BaAuAl (Pnma) by ML-r2SCAN meta-GGA -> estimated band gap with spin-orbit coupling 0.00 eV
Be2SnGeAs4 (I-4) by ML-GW (G0W0 from r2SCAN) -> estimated band gap with spin-orbit coupling 1.25 eV
Mg2Co3Sb (R-3m) by ML-r2SCAN meta-GGA -> estimated band gap with spin-orbit coupling 0.00 eV
Cr2GeO4 (Fd-3m) by ML-r2SCAN+U -> estimated band gap with spin-orbit coupling 1.07 eV
LiYb3SiPd6 (Im-3m) by ML-r2SCAN meta-GGA -> estimated band gap with spin-orbit coupling 0.00 eV
Sc2MgC (P63/mmc) by ML-r2SCAN meta-GGA -> estimated band gap with spin-orbit coupling 0.00 eV
TaRh5Sn4 (P4/mmm) by ML-r2SCAN meta-GGA -> estimated band gap with spin-orbit coupling 0.00 eV
ZnInPSe (R3m) by ML-GW (G0W0 from r2SCAN) -> estimated band gap with spin-orbit coupling 1.76 eV